Estimated by a model fitted to DFT

Formula & Space group & System & Functional & Result \\
\hline
β-Ga2O3 & C2/m & Mg on Ga's site next to Te on O's site & ML-DFT-HSE06 & binding energy (> 0 is attractive) for EF = Ev + Eg/2 0.18 eV \\
GaN & - & P atom occupying a N lattice site adjacent to an Y atom occupying a Ga lattice site & ML-estimated DFT-HSE06 & binding energy (> 0 is attractive) for neutral pair from neutral constituents -0.44 eV \\
HfZrO₄ & Pc, no. 7 & Hf-on-Zr antisite defect adjacent to a Na atom occupying a Hf lattice site, alloy in an ordered configuration & surrogate DFT-HSE06 & binding energy (> 0 is attractive) for neutral pair from neutral constituents 0.13 eV \\
4H-SiC & P6₃mc, no. 186 & F atom occupying a C lattice site adjacent to a Sb atom occupying a Si lattice site & ML-DFT-HSE06 & binding energy (> 0 is attractive) for F_C⁰ + Sb_Si¹⁺ -> (F_C-Sb_Si)¹⁺ 1.73 eV \\
A-La₂O₃ & - & As atom occupying a La lattice site adjacent to a Ge atom occupying a La lattice site & ML-estimated DFT-HSE06 & binding energy (> 0 is attractive) for As_La²⁺ + Ge_La¹⁺ -> (As_La-Ge_La)³⁺ 0.45 eV \\
h-BN & P6₃/mmc, no. 194 & Al atom occupying a B lattice site adjacent to interstitial Cr & surrogate DFT-HSE06 & binding energy (> 0 is attractive) for neutral pair from neutral constituents 2.02 eV \\
Si & - & Bi substitutional adjacent to interstitial Mn & ML-DFT-HSE06 & binding energy (> 0 is attractive) for Bi_Si⁰ + Mnᵢ⁰ -> (Bi_Si-Mnᵢ)⁰ 0.44 eV \\
zinc-blende CdTe & F-43m & Cu on Cd's site next to Y on Cd's site & ML-estimated DFT-HSE06 & binding energy (> 0 is attractive) for neutral pair from neutral constituents 1.59 eV \\
zinc blende SiGe & F4̄3m, no. 216 & Al atom occupying a Ge lattice site adjacent to a Si-site vacancy, alloy in an ordered configuration & ML-DFT-HSE06 & binding energy (> 0 is attractive) for Al_Ge¹⁻ + V_Si⁰ -> (Al_Ge-V_Si)¹⁻ 0.74 eV \\
ferroelectric orthorhombic HfO₂ & - & Lu atom occupying a Hf lattice site adjacent to a Zr atom occupying a Hf lattice site & estimated DFT-HSE06 & binding energy (> 0 is attractive) for neutral pair from neutral constituents -0.01 eV \\
InP & - & Ag atom occupying an In lattice site adjacent to a La atom occupying an In lattice site & ML-predicted DFT-HSE06 & binding energy (> 0 is attractive) for neutral pair from neutral constituents 0.16 eV \\
anatase TiO2 & I41/amd & Li on Ti's site next to interstitial K & ML-DFT-HSE06 & binding energy (> 0 is attractive) for Fermi level at the host's own trapped hole's level 0.04 eV \\